Approximate values from a learned model for real and hypothetical materials.

Cs9Sn3Br14Cl (Pnma) by ML-r2SCAN+rVV10 → electron effective mass m* 1.36 mₑ
Cu (001) on a NiSi (011) substrate by ML-r2SCAN+rVV10 (remark: this method failed a lab check) → ideal work of separation 3.08 J m-2
CoSnGe (#64), migration of the Sn interstitial, path: the easiest by ML-r2SCAN on a learned potential's paths → activation barrier for hopping 0.34 eV
cubic Tl2PtCl6 (111) on a cubic CdTe (100) substrate by ML-r2SCAN+rVV10 with HSE06 band edges → valence band offset (film relative to the substrate) -2.05 eV
bilayer MoO2F2 by ML-r2SCAN+rVV10 (remark: this method failed a lab check) → W_sep 0.297 J m-2
orthorhombic Ba2ZnAs2 (010) on a tetragonal CuGaSe2 (101) substrate, coincidence cell 2 by ML-r2SCAN+rVV10 with HSE06 band edges → valence band offset (film relative to the substrate) 0.70 eV
loellingite FeAs2 (001) on a cubic PbS (110) substrate by ML-r2SCAN+rVV10 with HSE06 band edges → valence band offset (film relative to the substrate) -0.11 eV
Hf3NbC3N (Pm-3m), C and Nb on each other's sites, charge: 0 by ML-DFT (r2SCAN) → energy required to interchange two atoms on nearby lattice sites 13.20 eV
KCa3Ce3PaAs8 (#166) by ML-DFT (r2SCAN) → bulk modulus B_0 55 GPa
YSc3O6 (#11), C_{O} by ML-hybrid DFT (HSE06) (remark: further charges may be stable) → trap level E_t − E_v (+/0) 2.67 eV
Pt3Cu12Au (P4/mmm) by ML-DFT (r2SCAN) → shear modulus μ 59 GPa
Co2As2O5 (P-1), As and O on each other's sites, charge: 0 by ML-r2SCAN+U → energy required to interchange two atoms on nearby lattice sites 4.75 eV
CsCaI2Br (#123) by ML-r2SCAN+rVV10 → effective hole mass 1.33 mₑ
Na3ReF8 (#139) by ML-DFT (r2SCAN) (remark: without LO-TO splitting) → highest phonon wavenumber at q = 0 (without LO–TO splitting) 635 cm⁻¹
(CH8N5)(C4N5) (#4), (001)-oriented surface by ML-DFT (r2SCAN) → ionization potential (IP) 6.49 eV
crystalline NbAlN2/a-ZrO2 stack by ML-DFT (r2SCAN) (remark: a learned potential made the glass) → work of separation with slabs frozen at the interface geometry 3.12 J m-2
MgZnSbF (#129), (101)-oriented surface, from the bulk band edges by ML-DFT (r2SCAN) → ionization potential (IP) 4.05 eV
Ga2Te5 (#1) by ML-r2SCAN and r2SCAN+rVV10 → high-frequency relative permittivity 12.8
TmMnB4 (Pbam) by ML-DFT (r2SCAN) → intraband plasma frequency 2.14 eV
cubic TiN (100) covered by hexagonal ScB2 (11-20) by ML-r2SCAN+rVV10 (remark: this method failed a lab check) → ideal work of separation 2.29 J m-2
Sr2FeSbO6 (#225) by ML-r2SCAN+U and HSE06 → static dielectric constant κ 24.2
interface of β-AlGaO3 with β-AlxIn1−xGaO3 (x = 0.5) (substrate: β-AlIn0.5Ga0.5O3(−201)) by an ML model of a dielectric-dependent hybrid + spin-orbit coupling (remark: this method failed a lab check) → valence band offset (first layer relative to the second layer) -0.48 eV
Y2InN (#63), (110)-oriented surface by ML-DFT (r2SCAN) → electron work function 2.99 eV
rhombohedral KLaO2 (0001) on a tetragonal CuGaSe2 (110) substrate by ML-r2SCAN+rVV10 with HSE06 band edges → valence band offset (film relative to the substrate) 0.68 eV
TbGaTeO6 (P-31c), (10-12) surface by ML-RPBE → ΔE_C (RPBE) 3.54 eV
Fe14RuIr (#65) by ML-DFT (r2SCAN) → intraband plasma frequency 4.54 eV
interface of GaAs1−xPx (x = 0.125) with Si0.46875Ge0.46875Sn0.0625 (substrate: Si0.25Ge0.75(001)) by ML-HSE06 + spin-orbit coupling (remark: this method failed a lab check) → conduction band offset (second layer relative to the first layer) -0.17 eV
P4/mbm Nb3Si2(110) on P-3m1 Nd2O3(0001) by ML-r2SCAN+rVV10 with HSE06 band edges (remark: this method failed a lab check; 4f levels left out) → Schottky barrier height for electrons 1.43 eV
amorphous Si0.48Ba0.35Sc0.17O1.57 by ML-hybrid DFT (HSE06) (remark: a learned potential made the glass) → estimated electronic band gap taking tail states into account 5.43 eV
tetragonal CuAlSe2 (110) on a rock-salt MgO (100) substrate by ML-r2SCAN+rVV10 with HSE06 band edges → valence band offset (film relative to the substrate) 1.74 eV
LaRhAl4Ge2 (#166) by ML-DFT (r2SCAN) → intraband plasma frequency 3.52 eV
NiAl (110) contact to PtTe2 monolayer by ML-r2SCAN+rVV10 → unrelaxed interfacial cleavage energy 1.08 J m-2